compound; space group; functional; remark; result
Ni2As2S7; P1; ML-r2SCAN+U; -; effective mass of holes 2.6 m_0
amorphous Er2Ti2O7/ML MoS2 gate stack; -; ML-r2SCAN with hybrid band edges; "a learned potential made the glass; this method failed a lab check; 4f levels left out"; conduction-band offset ΔEc (barrier for electrons) 2.0 eV
amorphous Zn52Zr36In12 oxide; -; ML-r²SCAN; a learned potential made the glass; static dielectric constant 18
film of ErMg(100) on Cd2GeAs4(100); -; ML-r2SCAN+rVV10; this method failed a lab check; work of separation (WoS) 3.1 J m-2